Estimates for ideal, clean interfaces

| Formula | Method | Remark | Work of separation [J/m²] |
|---|---|---|---|
| Cu2SnTe3 (010)/VIr3 (110) | ML-r2SCAN+rVV10 | - | 2.41 |
| Ag (001) bonded to BN (0001) (layered boron nitride structure) | ML-r2SCAN+rVV10 | this method failed its lab check | 0.4 |
| Ba(110) on Mo2C(111) (ζ-Fe2N structure) | ML-r2SCAN+rVV10 | this method has passed no lab check, and failed one on pairs that react | 1.93 |
| La2BiO2 (101)/NbGe2 (10-11) | ML-r2SCAN+rVV10 | - | 1.51 |